# Approximate values from a learned model for known or invented materials (not first-principles results)

| compound | space group | system | functional | electron affinity [eV] |
|---|---|---|---|---|
| Fe3Li5O8 (310) surface | Cmc21 | from the bulk band edges | ML-hybrid DFT (HSE06) | 4.0 |
| AgHfO(NbO4) | C2/c | (11-1) surface, from the bulk band edges | ML-hybrid DFT (HSE06) | 3.7 |